Estimates from a network trained on simulations for possibly hypothetical materials.

We ran ML-HSE06 + spin-orbit coupling on the interface of Ga0.5In0.5P with In0.5625Ga0.4375As0.25P0.75, pseudomorphic on GaAs(001) (remark: this method failed a lab check) and found that its conduction-band edge of In0.5625Ga0.4375As0.25P0.75 above that of In0.5Ga0.5P is -0.20 eV.
We ran ML-r²SCAN+rVV10 with HSE06 band edges on I4/mcm Ta2Si(101) on P-4m2 CdZnTe2(100) [zincblende (110)] (remark: this method failed a lab check) and found that its n-type SBH is 0.54 eV.
We ran ML-DD-RSH-CAM on Sc on Eu's site in EuSc2Se4 in Pnma (remark: further charges may be stable) and found that its (0/+1) thermodynamic transition level above the valence band edge is 1.53 eV.
We ran ML-r²SCAN+rVV10 with HSE06 band edges on monolayer PtSe2 on As(0001) (remark: this method failed a lab check) and found that its n-type SBH is 0.42 eV.
We ran ML-r2SCAN on KBa9Ca3Cu2S21 in P63, no. 173 (remark: without LO-TO splitting) and found that its top zone-centre optical mode is 474 cm⁻¹.
We ran ML-r²SCAN+rVV10 on the monolayer WS2/Nb2CS2 interface and found that its energy per unit area to separate the interface into unrelaxed slabs is 0.33 J/m2.
We ran ML-r²SCAN+rVV10 on Mo2N(101) covered by CoAl(110) (remark: this method failed a lab check) and found that its interfacial work of separation is 3.49 J/m2.
When amorphous Hf62Cu38 oxide is calculated with ML-r²SCAN with HSE06's shift (remark: a learned potential made the glass; this method failed a lab check), the predicted Tauc band gap is 4.14 eV.